Estimated by a model fitted to DFT

Nb2AlC (0001) deposited on NaMgF3 (001); ML-predicted r2SCAN+rVV10 (remark: this method failed a lab check: work of separation); work of interfacial separation: 1.07 J/m^2